Machine-learning estimates, not calculations

| Compound | Functional | Remark | Work of separation [J/m²] |
|---|---|---|---|
| FeAl₆ (001) (Cmcm) on V (110) (Im-3m) | ML-r2SCAN+rVV10 | - | 3.8 |
| In(101) on LaOCl(001) (matlockite structure) | ML-r2SCAN+rVV10 | this method failed a lab check: a work of adhesion's change between two substrates | 0.3 |